Estimates for ideal, clean interfaces

Formula, Method, Remark, Work of separation [J/m^2]
P63/mmc Lu(10-11) on P63/mmc PdTe(10-11), ML-predicted r2SCAN+rVV10, -, 3.44
Pm-3m ScPt(110) on Pn-3m SiC2N4(110), ML-predicted r2SCAN+rVV10, this method failed a lab check: work of separation, 0.96
W2B(211) grown on V3B4(001), ML-predicted r2SCAN+rVV10, -, 5.3
Mo2C(010) grown on Ca2V2O7(101), ML-predicted r2SCAN+rVV10, this method failed a lab check: work of separation, 1.89